Sc₂AgZn₂ (#127); ML-r²SCAN; bulk modulus B0: 87 GPa
La10Dy2Ni13Ir (P21/m); ML-r2SCAN+rVV10; plasma frequency ωp: 2.29 eV
KLi₉In₂O₈ (#62); ML-r²SCAN; bulk modulus B0: 79 GPa
TiSn₇O₁₆ (#71), P incorporated on the Sn sublattice; an ML model of the study of a defect (r2SCAN, against HSE06's band edges) (remark: further charges may be stable); defect formation enthalpy at mid-gap EF under the growth conditions most favourable to the defect: -0.24 eV
ZnSrO2 (P1); ML-r2SCAN+U and HSE06; static dielectric constant κ: 12.0
ordered Mg₀.₄Cd₀.₆Se (#119); ML-r²SCAN; predicted band-gap energy: 1.77 eV
Ba₈TeRhO₁₄ (#166); ML-r2SCAN+U; static dielectric constant κ: 19.9
RhFe₂Np₄B₇N₇Br₆Cl₈ (#1); ML-r2SCAN+rVV10; heat of formation: -1.52 eV atom⁻¹